Estimated by a model fitted to DFT

When the VN(100) (Fm-3m)/SiS2(010) (Ibam) interface is calculated with surrogate r2SCAN+rVV10 (remark: this method failed a lab check: work of separation), the work of separation is 0.35 J m⁻².